Neither calculated nor measured, every value below is a machine-learned model's estimate of what the named method would find. Some random noise has been added.

In the case of Fe on Zn's site next to interstitial Cl in ZnTe (F-43m), the binding energy (positive if they attract) (between neutral defects) from estimated HSE06 hybrid DFT is 2.83 eV.
The estimated HSE06 hybrid DFT prediction for the binding energy (positive if they attract) (between neutral defects) of an interstitial C atom complexed with Sb substituting for Si in alpha-quartz silicon dioxide (P3221, #154) is 3.84 eV.
We report the estimated HSE06 hybrid DFT binding energy of the complex (neutral defects, isolated defects minus complex) for the O–vacancy complex (O_i–V_Hf) in monoclinic hafnium dioxide (P21/c) as 3.2 eV.
The predicted binding energy (positive if they attract) (between neutral defects) for a complex of a chromium substitutional on lanthanum and a manganese interstitial defect (Cr(La)–Mn(i)) in rhombohedral perovskite lanthanum aluminate, using estimated HSE06 hybrid DFT, is 4.5 eV.
The entry for Ba on Al's site next to interstitial H in zinc-blende AlAs (F-43m) records the estimated HSE06 hybrid DFT E_bind for neutral defects (energy cost of separating the pair) as about 3.0 eV.
This section concerns a silver substitutional on aluminum neighboring a sulfur substitutional on oxygen in rhombohedral perovskite lanthanum aluminate, whose binding energy (positive if they attract) (between neutral defects) in estimated HSE06 hybrid DFT is 0.78 eV.
For reference, the estimated HSE06 hybrid DFT binding energy (positive if they attract) (between neutral defects) for the (Ag_{i}–Mn_{i}) defect complex in θ-Al2O3 (C2/m) is about 0.30 eV.
The estimated HSE06 hybrid DFT result for the complex binding energy (positive means attraction) for neutral pair from neutral constituents of the Bi–Bi complex (Bi_{O}–Bi_{O}) in monoclinic HfZrO4 (Pc, No. 7, an ordered alloy) is about 1.40 eV.
In the case of a single C atom replacing Mo in the first coordination shell of one Pt atom adsorbed on the sheet in MoTe$_{2}$ monolayer, the pair binding strength (energy by which the neutral pair lies below its separate neutral constituents) from estimated HSE06 hybrid DFT is about 3.44 eV.
Here the binding energy Eb for neutral defects (positive means attraction) for the Pd(i)–H(O) complex in wurtzite beryllia is given by estimated HSE06 hybrid DFT as 6.4 eV.
In the case of the first-neighbour pair formed by As at a site normally held by W and an extra B atom on the monolayer in WS$_{2}$ monolayer (remark: all defects neutral), the binding energy from estimated HSE06 hybrid DFT is 4.4 eV.
In the case of the 1NN complex of an added F atom on top of the layer with the N-on-S substitution in WS$_{2}$ monolayer, the defect binding energy (pair and separate parts all uncharged, positive means bound) from estimated HSE06 hybrid DFT is about 1.71 eV.
Result for a pair made of antimony-site hydrogen and an interstitial nitrogen atom (H(Sb)–N(i)) in zinc-blende GaSb (F-43m), estimated HSE06 hybrid DFT level, E_bind (neutral defects, isolated defects minus complex): 3.2 eV.
Within the estimated HSE06 hybrid DFT approximation, the binding energy Eb for neutral defects (> 0 is attractive) for a pair made of F incorporated on the P sublattice and an Au interstitial (F_P–Auᵢ) in zinc blende InP (F4̄3m) takes the value 2.1 eV.
When the (V$_{\mathrm{Hf}}$ + Be$_{\mathrm{Zr}}$) complex in ordered Hf$_{0.5}$Zr$_{0.5}$O$_2$ (Pc, alloy with ordered site occupancy) is treated with estimated HSE06 hybrid DFT, the pair binding energy for neutral defects (positive if bound) is 0.1 eV.
Question: For a vacancy of Hf next to F on O's site in HfZrO4 (Pc, an ordered alloy), what is the complex binding energy (positive means attraction) for neutral defects in estimated HSE06 hybrid DFT? Answer: 4.55 eV.
With estimated HSE06 hybrid DFT, the defect-defect binding energy for one Ru atom adsorbed on the sheet and an adsorbed Pt atom in adjacent positions in the MoS$_{2}$ monolayer lattice (remark: all defects neutral) is 3.0 eV.
